Predictions of a model fitted to DFT for possibly hypothetical materials (not calculations):

We ran ML-HSE06 on K vacancy in K6HfZrF14 (C2/c) (remark: further charges may be stable) and found that its acceptor ionization energy (0/-) is 1.38 eV. When the point defect F(Te) in CdAlSbTe (#160) is calculated with ML-r²SCAN+rVV10 with HSE06 band edges (remark: further charges may be stable), the acceptor ionization energy (0/-) is 0.84 eV. We ran ML-r²SCAN with HSE06 band edges on the point defect Ca(i) in SrAgSb (#62) (remark: further charges may be stable) and found that its acceptor ionization energy (0/-) is 0.52 eV. We ran ML-DD-RSH-CAM on the point defect Co(Li) in LiBeN (#14) (remark: further charges may be stable) and found that its acceptor ionization energy (0/-) is 4.94 eV. We ran ML-HSE06 on the point defect Nb(Zr) in Ag2Zr(SeO3)2F2 (#64) (remark: further charges may be stable) and found that its acceptor ionization energy (0/-) is 2.70 eV. When the point defect V(H) in C8H8Ga2S8 (#14) is calculated with ML-HSE06 (remark: further charges may be stable), the acceptor ionization energy (0/-) is 2.67 eV. When the point defect Te(Zn) in Mg4ZnTe5 (#160) is calculated with ML-r²SCAN+rVV10 with HSE06 band edges (remark: further charges may be stable), the acceptor ionization energy (0/-) is 1.74 eV. We ran ML-r²SCAN with HSE06 band edges on the point defect N(i) in Ga3AlN4 (#8) (remark: further charges may be stable) and found that its acceptor ionization energy (0/-) is 2.62 eV. When the point defect Co(Al) in Al2SbAs (#122) is calculated with ML-HSE06 (remark: further charges may be stable), the acceptor ionization energy (0/-) is 0.25 eV. We ran ML-HSE06 on Fe on Hf's site in HfO2 (Pnma) (remark: further charges may be stable) and found that its acceptor ionization energy (0/-) is 0.64 eV. We ran ML-DD-RSH-CAM on the point defect N(Se) in CsTbZnSe3 (#63) (remark: further charges may be stable; 4f levels left out) and found that its acceptor ionization energy (0/-) is 0.77 eV. When the point defect N(Te) in W3Te2Se4 (#187) is calculated with ML-r²SCAN+rVV10 with HSE06 band edges (remark: further charges may be stable), the acceptor ionization energy (0/-) is 0.56 eV. When C on P's site in InP (P63mc) is calculated with ML-r²SCAN with HSE06 band edges (remark: further charges may be stable), the acceptor ionization energy (0/-) is 0.04 eV. We ran ML-DD-RSH-CAM on As on S's site in LaCuTeS (P21/c) (remark: further charges may be stable) and found that its acceptor ionization energy (0/-) is 0.05 eV. We ran ML-r²SCAN with HSE06 band edges on Mg on La's site in Ca2LaNbO6 (Pc) (remark: further charges may be stable) and found that its acceptor ionization energy (0/-) is 1.09 eV. When the point defect W(Ta) in Sr2GaTaO6 (strontium gallium tantalate) (#87) is calculated with ML-HSE06 (remark: further charges may be stable), the acceptor ionization energy (0/-) is 4.35 eV. When the point defect Cs(Ba) in BaAu2SnS4 (#20) is calculated with ML-HSE06 (remark: further charges may be stable), the acceptor ionization energy (0/-) is 0.00 eV. We ran ML-r²SCAN with HSE06 band edges on N on O's site in Li2GeO3 (Imm2) (remark: further charges may be stable) and found that its acceptor ionization energy (0/-) is 2.60 eV. We ran ML-DD-RSH-CAM on the point defect N(Se) in Ag2CdSnSeS3 (#8) (remark: further charges may be stable) and found that its acceptor ionization energy (0/-) is 0.85 eV. We ran ML-HSE06 on the point defect S(F) in Ba3NF3 (#11) (remark: further charges may be stable) and found that its acceptor ionization energy (0/-) is 0.64 eV. We ran ML-r²SCAN with HSE06 band edges on the point defect N(As) in Zn2As2O7 (zinc pyroarsenate) (#15) (remark: further charges may be stable) and found that its acceptor ionization energy (0/-) is 2.63 eV. We ran ML-r²SCAN with HSE06 band edges on the point defect F(i) in CaAu2F8 (#14) (remark: further charges may be stable) and found that its acceptor ionization energy (0/-) is 2.34 eV. We ran ML-r²SCAN with HSE06 band edges on the point defect Al(Hf) in CdHfO3 (cadmium hafnate) (#5) (remark: further charges may be stable) and found that its acceptor ionization energy (0/-) is 1.10 eV. We ran ML-r²SCAN with HSE06 band edges on the point defect As(S) in RhSbS3 (#62) (remark: further charges may be stable) and found that its acceptor ionization energy (0/-) is 0.03 eV. We ran ML-HSE06 on the point defect N(O) in Sr6GeO8 (#225) (remark: further charges may be stable) and found that its acceptor ionization energy (0/-) is 2.09 eV. We ran ML-r²SCAN with HSE06 band edges on the point defect Ni(Mg) in KMgGaF6 (#74) (remark: further charges may be stable) and found that its acceptor ionization energy (0/-) is 6.98 eV. When the point defect V(Ag) in Ag2CdTiSe2S2 (#5) is calculated with ML-r²SCAN with HSE06 band edges (remark: further charges may be stable), the acceptor ionization energy (0/-) is 0.08 eV. When the point defect V(H) in N19H20Se (#36) is calculated with ML-HSE06 (remark: further charges may be stable), the acceptor ionization energy (0/-) is 2.50 eV. When the point defect N(O) in Sn2MoO4(TeO3) (#4) is calculated with ML-HSE06 (remark: further charges may be stable), the acceptor ionization energy (0/-) is 0.67 eV. When the point defect Mg(Ti) in orthorhombic La2TiO5 is calculated with ML-r²SCAN with HSE06 band edges (remark: further charges may be stable), the acceptor ionization energy (0/-) is 1.13 eV. When the point defect Na(Pb) in Na2PbSnSe4 (#82) is calculated with ML-DD-RSH-CAM (remark: further charges may be stable), the acceptor ionization energy (0/-) is 0.40 eV. When the point defect Ni(Mg) in Mg2Ge (dimagnesium germanide) (#225) is calculated with ML-HSE06 (remark: further charges may be stable), the acceptor ionization energy (0/-) is 0.18 eV.